Task: estimate the ML-r²SCAN+rVV10 result for Ge1 Ir1 Te3 (space group R-3).
Answer: vibrational free energy (1000 K) -447 meV/atom